compound & functional & remark & formation energy [eV/atom] \\
\hline
amorphous Al44Sc39Y17 oxide & ML-r²SCAN & a learned potential made the glass & -3.42 \\
amorphous Al47Sb31Y22 oxide & ML-r²SCAN & a learned potential made the glass & -2.82 \\
Ga–Ge–Si–As–S glass (6 at.% Ga, 11 at.% Ge, 8 at.% Si, 14 at.% As and 61 at.% S) & ML-r2SCAN+D3 & a learned potential made the glass & -0.34 \\
Ga–Si glass (24 at.% Ga and 76 at.% Si) & ML-r2SCAN+D3 & a learned potential made the glass & -0.49 \\
TiSiLaO$_x$ glass (Ti:Si:La = 50:26:24) & ML-r²SCAN & a learned potential made the glass & -3.17 \\
SiAlTiLaO$_x$ glass (Si:Al:Ti:La = 52:26:11:11) & ML-r²SCAN & a learned potential made the glass & -3.09 \\
Ge–Sb–Se–S glass (10 at.% Ge, 42 at.% Sb, 30 at.% Se and 18 at.% S) & ML-r2SCAN+D3 & a learned potential made the glass & -0.13 \\
amorphous Si64La31Al5 oxide & ML-r²SCAN & a learned potential made the glass & -3.19 \\
Ta-Si-O-N glass (cation ratio Ta:Si = 70:30, N/(N+O) = 0.34) & ML-r²SCAN & a learned potential made the glass & -2.19 \\
amorphous Sb71Al29 oxynitride with 26% N & ML-r²SCAN & a learned potential made the glass & -1.63 \\
amorphous Ta32Al30La28As10 oxide & ML-r²SCAN & a learned potential made the glass & -3.17 \\
Al-Si-O-N glass (cation ratio Al:Si = 58:42, N/(N+O) = 0.33) & ML-r²SCAN & a learned potential made the glass & -2.34 \\
Si–Se–S glass (21 at.% Si, 6 at.% Se and 73 at.% S) & ML-r2SCAN+D3 & a learned potential made the glass & -0.35 \\
Ga–As–Te–Se glass (31 at.% Ga, 7 at.% As, 7 at.% Te and 55 at.% Se) & ML-r2SCAN+D3 & a learned potential made the glass & -0.43 \\
amorphous Sb75Al25 oxynitride with 37% N & ML-r²SCAN & a learned potential made the glass & -1.39 \\
Si–As–Sb–Te–Se glass (8 at.% Si, 33 at.% As, 15 at.% Sb, 34 at.% Te and 10 at.% Se) & ML-r2SCAN+D3 & a learned potential made the glass & 0.03 \\
Ga–Te–Se glass (18 at.% Ga, 17 at.% Te and 65 at.% Se) & ML-r2SCAN+D3 & a learned potential made the glass & -0.19 \\
amorphous Si87Al13 oxynitride with 20% N & ML-r²SCAN & a learned potential made the glass & -2.48 \\
Ge–Sb–Te glass (23 at.% Ge, 6 at.% Sb and 71 at.% Te) & ML-r2SCAN+D3 & a learned potential made the glass & 0.07 \\
Ge–Si–As–Te glass (10 at.% Ge, 7 at.% Si, 43 at.% As and 40 at.% Te) & ML-r2SCAN+D3 & a learned potential made the glass & 0.09 \\
Si-Sc-Al-O-N glass (cation ratio Si:Sc:Al = 69:27:4, N/(N+O) = 0.31) & ML-r²SCAN & a learned potential made the glass & -2.47 \\
Si-Sc-Al-O-N glass (cation ratio Si:Sc:Al = 67:18:15, N/(N+O) = 0.21) & ML-r²SCAN & a learned potential made the glass & -2.62 \\
amorphous As69Ti31 oxide & ML-r²SCAN & a learned potential made the glass & -2.18 \\
Si-Y-O-N glass (cation ratio Si:Y = 86:14, N/(N+O) = 0.14) & ML-r²SCAN & a learned potential made the glass & -2.71 \\
gallium yttrium oxide glass (Ga$_{0.6}$Y$_{0.4}$O$_{1.5}$) & ML-r²SCAN & a learned potential made the glass & -2.81 \\
amorphous La34Al30Ta31Si5 oxide & ML-r²SCAN & a learned potential made the glass & -3.31 \\
Ga–Ge–Sb–Se glass (10 at.% Ga, 22 at.% Ge, 10 at.% Sb and 58 at.% Se) & ML-r2SCAN+D3 & a learned potential made the glass & -0.28 \\
AlSiMgO$_x$ glass (Al:Si:Mg = 62:28:10) & ML-r²SCAN & a learned potential made the glass & -3.04 \\
SrSiScO$_x$ glass (Sr:Si:Sc = 53:29:18) & ML-r²SCAN & a learned potential made the glass & -3.27 \\
Si-Ta-O-N glass (cation ratio Si:Ta = 54:46, N/(N+O) = 0.27) & ML-r²SCAN & a learned potential made the glass & -2.32 \\
amorphous Si62Al38 oxynitride with 6% N & ML-r²SCAN & a learned potential made the glass & -2.83 \\
Ga–Si–Sb–Se glass (6 at.% Ga, 61 at.% Si, 26 at.% Sb and 7 at.% Se) & ML-r2SCAN+D3 & a learned potential made the glass & -0.14 \\